non-crystalline (Y2O3)0.463(Al2O3)0.389(SiO2)0.148 | ML-r²SCAN (remark: a learned potential made the glass) | predicted E_g (with band tails) 4.28 eV
amorphous Mg72Al28 oxide | ML-HSE (remark: a learned potential made the glass) | predicted E_g (with band tails) 4.48 eV
amorphous Si64Ti20Ta16 oxide | ML-HSE (remark: a learned potential made the glass) | predicted E_g (with band tails) 4.86 eV
non-crystalline (SiO2)0.83(Al2O3)0.111(Y2O3)0.058 | ML-HSE (remark: a learned potential made the glass) | predicted E_g (with band tails) 5.92 eV
non-crystalline Ga42Ge15Se43 (at.%) | ML-HSE (remark: a learned potential made the glass) | predicted energy gap excluding band tails 2.21 eV
non-crystalline Si0.76Sc0.16Ti0.08O1.752N0.112 | ML-r²SCAN (remark: a learned potential made the glass) | predicted E_g (with band tails) 3.01 eV
non-crystalline Si0.6Sc0.27Mg0.13O0.979N0.504 | ML-HSE (remark: a learned potential made the glass) | predicted E_g (with band tails) 4.23 eV
non-crystalline V10Ge18Sb16Se13S43 (at.%) | ML-HSE (remark: a learned potential made the glass) | predicted energy gap excluding band tails 2.32 eV
non-crystalline Ga10Si10As6Te38Se36 (at.%) | ML-r2SCAN+D3 (remark: a learned potential made the glass) | predicted energy gap excluding band tails 1.24 eV
non-crystalline (Sc2O3)0.267(MgO)0.519(Al2O3)0.215 | ML-r²SCAN (remark: a learned potential made the glass) | predicted E_g (with band tails) 3.94 eV
non-crystalline Ge19Si21Se43S17 (at.%) | ML-r2SCAN+D3 (remark: a learned potential made the glass) | predicted energy gap excluding band tails 2.05 eV
non-crystalline Ti0.68Si0.32O1.854N0.098 | ML-r²SCAN (remark: a learned potential made the glass) | predicted E_g (with band tails) 2.58 eV
non-crystalline Si0.82Sr0.11Y0.07O1.693N0.108 | ML-r²SCAN (remark: a learned potential made the glass) | predicted E_g (with band tails) 4.03 eV
amorphous As66Ta34 oxide | ML-HSE (remark: a learned potential made the glass) | predicted E_g (with band tails) 4.50 eV
amorphous Ge13Sb5S82 | ML-r2SCAN+D3 (remark: a learned potential made the glass) | predicted energy gap excluding band tails 2.22 eV
amorphous Si13As5Se46Te36 | ML-HSE (remark: a learned potential made the glass) | predicted energy gap excluding band tails 1.79 eV
non-crystalline Ge29Se17S54 (at.%) | ML-r2SCAN+D3 (remark: a learned potential made the glass) | predicted energy gap excluding band tails 2.20 eV
amorphous 33.1Al<sub>2</sub>O<sub>3</sub>·56.1SiO<sub>2</sub>·10.8La<sub>2</sub>O<sub>3</sub> | ML-r²SCAN (remark: a learned potential made the glass) | predicted E_g (with band tails) 4.28 eV
amorphous P32Se68 | ML-HSE (remark: a learned potential made the glass) | predicted energy gap excluding band tails 2.25 eV
non-crystalline Ge24Si12As24Se33S7 (at.%) | ML-HSE (remark: a learned potential made the glass) | predicted energy gap excluding band tails 1.94 eV
non-crystalline Si0.72Ti0.28O1.172N0.552 | ML-r²SCAN (remark: a learned potential made the glass) | predicted E_g (with band tails) 1.97 eV
non-crystalline Si0.61La0.26Al0.13O0.921N0.589 | ML-HSE (remark: a learned potential made the glass) | predicted E_g (with band tails) 4.26 eV
non-crystalline Sr0.59Si0.41O0.891N0.346 | ML-HSE (remark: a learned potential made the glass) | predicted E_g (with band tails) 3.41 eV
amorphous Si68Mg32 oxynitride with 35% N | ML-r²SCAN (remark: a learned potential made the glass) | predicted E_g (with band tails) 3.38 eV